Estimated by a model fitted to DFT

the RuAl (111) (Pm-3m)/MnAs (10-11) (P63/mmc) interface was studied in ML-estimated r2SCAN+rVV10, where its separation work equals 3.52 J/m2.

the Ti5Si4 (101) (P41212)/YbPd (110) (Pm-3m) interface was studied in ML-estimated r2SCAN+rVV10, where its separation work equals 2.61 J/m2.

the SrAg5 (0001) (P6/mmm)/BiGaO3 (010) (Pcca) interface was studied in ML-estimated r2SCAN+rVV10 (remark: this method failed a lab check: work of separation), where its separation work equals 1.49 J/m2.

Within ML-estimated r2SCAN+rVV10, the PbO (100) (Pbcm)/Na3Sb (0001) (P63/mmc) interface is found to have a separation work of 0.31 J/m2.

Within ML-estimated r2SCAN+rVV10, Im-3m Ta(100) on I41/amd HfSiO4(110) (remark: this method failed a lab check: work of separation) is found to have a separation work of 1.69 J/m2.

P21/m ZrSe3(001) on P21/c SrNb2O6(010) was studied in ML-estimated r2SCAN+rVV10, where its separation work equals 0.34 J/m2.

the NdGa2 (0001) (P6/mmm)/RuAl (110) (Pm-3m) interface was studied in ML-estimated r2SCAN+rVV10, where its separation work equals 3.49 J/m2.

the Bi (0001) (R-3m)/Sc2O2S (0001) (P63/mmc) interface was studied in ML-estimated r2SCAN+rVV10 (remark: this method failed a lab check: work of separation), where its separation work equals 0.26 J/m2.

the B6P (01-12) (R-3m)/Ba2BiSbO6 (0001) (R-3) interface was studied in ML-estimated r2SCAN+rVV10, where its separation work equals 1.44 J/m2.

Within ML-estimated r2SCAN+rVV10, I-4 BAsO4(100) on I4/mmm Rb2CaH4(001) is found to have a separation work of 0.34 J/m2.

Within ML-estimated r2SCAN+rVV10, the Zr5Al3C (10-11) (P63/mcm)/Th2N2Te (103) (I4/mmm) interface (remark: this method failed a lab check: work of separation) is found to have a separation work of 1.92 J/m2.

the HoAs (100) (Fm-3m)/CuBr (111)A (F-43m) interface was studied in ML-estimated r2SCAN+rVV10 (remark: this method failed a lab check: work of separation), where its separation work equals 0.88 J/m2.

the NiMnSb (110) (F-43m)/Li3PO4 (101) (Pnma) interface was studied in ML-estimated r2SCAN+rVV10 (remark: this method failed a lab check: work of separation), where its separation work equals 0.8 J/m2.

P42/nmc HfO2(100) on R-3c Al2O3(01-12) was studied in ML-estimated r2SCAN+rVV10, where its separation work equals 2.03 J/m2.

Within ML-estimated r2SCAN+rVV10, the Rb2Se (111) (Fm-3m)/Mg2PN3 (100) (Cmc21) interface is found to have a separation work of 0.38 J/m2.

the W (111) (Im-3m)/SrMg2As2 (0001) (P-3m1) interface was studied in ML-estimated r2SCAN+rVV10 (remark: this method failed a lab check: work of separation), where its separation work equals 2.87 J/m2.

the Li (111) (Im-3m)/Ga2O3 (0001) (R-3c) interface was studied in ML-estimated r2SCAN+rVV10 (remark: this method failed a lab check: work of separation), where its separation work equals 3.03 J/m2.

P63/mmc Ti2AlN(0001) on Pm-3n W(110) was studied in ML-estimated r2SCAN+rVV10, where its separation work equals 5.31 J/m2.

Within ML-estimated r2SCAN+rVV10, the Ni3N (10-11) (P6322)/TaN (10-10) (P-62m) interface is found to have a separation work of 4.46 J/m2.

I41/amd Mo2N(001) on P63/mmc SrCuAs(10-10) was studied in ML-estimated r2SCAN+rVV10 (remark: this method failed a lab check: work of separation), where its separation work equals 1.69 J/m2.

Within ML-estimated r2SCAN+rVV10, the WC (10-10) (P-6m2)/Ba2ZrO4 (110) (I4/mmm) interface (remark: this method failed a lab check: work of separation) is found to have a separation work of 1.36 J/m2.

the SrHg (111) (Pm-3m)/Hf3Al3C5 (0001) (P63/mmc) interface was studied in ML-estimated r2SCAN+rVV10, where its separation work equals 1.9 J/m2.

the YZn (111) (Pm-3m)/YN (100) (Fm-3m) interface was studied in ML-estimated r2SCAN+rVV10 (remark: this method failed a lab check: work of separation), where its separation work equals 1.68 J/m2.

the Mo2N (001) (I41/amd)/Ti2C (100) (Fd-3m) interface was studied in ML-estimated r2SCAN+rVV10, where its separation work equals 5.2 J/m2.